{"compound": "KMg2BiSe4", "space_group": "I-42m, tetragonal", "system": "T = 300 K", "method": "ML-r²SCAN+rVV10", "median τ of heat-carrying phonons [ps]": 5.3}
{"compound": "FeAl2N3", "space_group": "Cc, monoclinic", "method": "ML-r2SCAN", "electron Fröhlich parameter α_e": 1.56}
{"compound": "BaY4HoAl2Pd", "space_group": "F-43m, cubic", "method": "ML-r2SCAN", "visible light transmission (VLT) through a 10 nm film [%]": 27.4}
{"compound": "Y3Sc9Al2Pt2", "space_group": "Cm, monoclinic", "method": "ML-r2SCAN", "550 nm reflectance [%]": 52.0}
{"compound": "Na2CdGeSe4", "space_group": "R3m, rhombohedral", "method": "ML-r2SCAN", "first-order pressure coefficient of the electronic gap [meV/GPa]": 12}
{"compound": "CaPtAgGe2", "space_group": "I-4m2", "method": "ML-r2SCAN", "stiffness matrix element C44 [GPa]": 32.6}
{"compound": "Rb2B2Se7", "space_group": "C2/c", "method": "ML-r²SCAN shifted to the HSE06 gap", "ideal PCE at 0.5 μm absorber thickness (direct transitions only) [%]": 5.6}
{"compound": "Rh2Au2Bi", "space_group": "C2/m", "method": "ML-r2SCAN", "imaginary part of the dielectric constant due to interband transitions at 0.5 eV": 73}
{"compound": "MgInSiN3", "space_group": "P21, monoclinic", "system": "T = 300 K", "method": "ML-r2SCAN", "median group speed of heat-conducting phonon modes [km/s]": 4.05}
{"compound": "Ba2RhNbO6", "space_group": "Fm-3m, cubic", "method": "ML-r2SCAN", "stiffness matrix element C12 [GPa]": 104}
{"compound": "Lu2CoAl", "space_group": "P21/m, monoclinic", "method": "ML-r2SCAN", "maximum local magnetic moment [μ_B]": 1.29}
{"compound": "Ba4Au2AsP", "space_group": "P2/m, monoclinic", "method": "ML-r²SCAN+rVV10", "stiffness matrix element C44 [GPa]": 18.7}
{"compound": "CaIn2O4", "space_group": "Pnma, orthorhombic", "system": "neutral point defect V_In, In-rich", "method": "ML-r2SCAN", "E_f (unrelaxed) [eV]": 10.2}
{"compound": "HfSe2S", "space_group": "P21/m, monoclinic", "method": "ML-r²SCAN+rVV10 and r²SCAN", "polaron effective mass m*_p (electron) [m0]": 0.42}
{"compound": "Ba2Ca4Hg3As6", "space_group": "P-1, triclinic", "method": "ML-r²SCAN+rVV10 shifted to the HSE06 gap", "double refraction for 589 nm light": 0.43}
{"compound": "La2NCl2F", "space_group": "Ibam", "method": "ML-r²SCAN+rVV10 shifted to the HSE06 gap", "long-wavelength birefringence": 0.061}